Estimates, from a fitted model

compound | ML-estimated bandgap [electron volts]
Zn0.94Mn0.06As2 1.06
Tb0.95Ho0.05Cu3Te3 0.36
KH2ClO5 7.72
Al0.34Ga1.14Sm0.38In0.14O3 4.71
Cs3Bi1.67Sb0.33Br9 2.52
Li3BSO6 7.78
K0.96Na0.04BiP2S6 2.30
TbNd2ClS4 2.34
Ta3Br8 0.72
CsLuTe0.3S1.7 3.14
YAsTeS2 1.23
Cd3In3Fe2S6Br9 2.25
La2ClCS3 2.98
Cu2.07Zn1.06Ge0.7912Re0.0688Si0.1Se4 1.46
LaCd4B3O10 3.75
Eu2GeO4 2.32
LiTaS3 1.15
AsCuHgS3 1.54
W0.4Ge0.6S2 1.57
LiIn0.05Ga0.95S2 3.92
H3SrMnN3 1.76
CuIn0.25Sb0.75S1.88Se0.12 1.32
AlAs0.25Sb0.75 1.58
Eu0.25Co0.75O 1.48